Output of a DFT surrogate for known or invented materials (not simulated directly):

We ran ML-r²SCAN+U on CdCo₄S₄Se₄Si (space group Pmma, No. 51) and found that its hole mass is 1.64 m_e.